Machine-learning estimates for possibly hypothetical materials (not calculations).

At the ML-r2SCAN+rVV10 with HSE06 band edges level, Fe(110) on YF3(010) (β-YF3 structure) shows an n-type SBH of 3.59 eV.
According to ML-r2SCAN+rVV10 with HSE06 band edges, CuPd(110) on Y2SiO5(−111) (X2 oxyorthosilicate structure) has an n-type SBH of 3.42 eV.
At the ML-r2SCAN+rVV10 with HSE06 band edges level, an In(101) coating on MgF2(101) (rutile type) shows an n-type SBH of 2.68 eV.
At the ML-r2SCAN+rVV10 with HSE06 band edges level, Pd(001) on Al2O3(100) (β-gallia structure) shows an n-type SBH of 3.07 eV.
According to ML-r2SCAN+rVV10 with HSE06 band edges, a Pt3Sn(111) coating on MgO(001) (rock salt type) has an n-type SBH of 4.05 eV.
According to ML-r2SCAN+rVV10 with HSE06 band edges, CuAu(101) on KBr(110) (rock salt structure) has an n-type SBH of 2.51 eV.
According to ML-r2SCAN+rVV10 with HSE06 band edges, Re(0001) on SiO2(100) (rutile structure) has an n-type SBH of 2.92 eV.
At the ML-r2SCAN+rVV10 with HSE06 band edges level, a Cr(110) coating on AlN(11−20) (wurtzite type) shows an n-type SBH of 2.65 eV.
According to ML-r2SCAN+rVV10 with HSE06 band edges, La(111) on GaN(11−20) (wurtzite structure) has an n-type SBH of 1.08 eV.
According to ML-r2SCAN+rVV10 with HSE06 band edges, a Pd(001) coating on KMgF3(110) (cubic perovskite type) has an n-type SBH of 4.01 eV.
At the ML-r2SCAN+rVV10 with HSE06 band edges level, a CuPd(110) coating on C(110) (diamond structure) shows an n-type SBH of 4.09 eV.
According to ML-r2SCAN+rVV10 with HSE06 band edges, an Ir(111) coating on V2O5(001) (shcherbinaite type) has an n-type SBH of 0.47 eV.